Rough figures, taken from calculations and perturbed at random

| compound | symmetry | case | theory | remark | result |
|---|---|---|---|---|---|
| 4H-SiC | - | complex of a vacant Si site and interstitial F | approximate HSE06 | v_Si–F_i can rearrange into a lower defect; v_Si can rearrange into a lower defect | complex binding energy, v_Si(-1) + F_i(-1) → v_Si–F_i(-2) 1.74 eV |
| diamond cubic Si | Fd-3m | Se on the Si site paired with an O atom at an interstitial site | approximate HSE06 | - | equilibrium binding energy at the valence band's top 0.34 eV |
| monoclinic HfO2 | P21/c | substitutional S on the O site and Sn substituting for Hf side by side | approximate HSE06 | a level of S_O–Sn_Hf may be missing | binding energy (attraction positive) for S_O(+2) + Sn_Hf(0) → S_O–Sn_Hf(+2) 0.15 eV |
| Hf0.5Zr0.5O2 in hafnia's polar orthorhombic form, with Hf and Zr in alternate (001) planes | - | complex of aluminum replacing a zirconium atom and tungsten replacing a hafnium atom | approximate HSE06 | - | energy gain upon Al_Zr(0) + W_Hf(+2) → Al_Zr–W_Hf(+2) 0.61 eV |
| w-AlN | - | Ca_Al-Li_Al pair | approximate HSE06 | the host may rearrange around Ca_Al–Li_Al(+2) | energy released by the reaction Ca_Al(+1) + Li_Al(+1) → Ca_Al–Li_Al(+2) 0.77 eV |
| α-Al2O3 | - | zinc replacing an aluminum atom paired with the aluminum vacancy | approximate HSE06 | Zn_Al–v_Al(0) can rearrange into a lower defect; Zn_Al–v_Al can rearrange into a lower defect; v_Al can rearrange into a lower defect | neutral-state association energy 0.62 eV |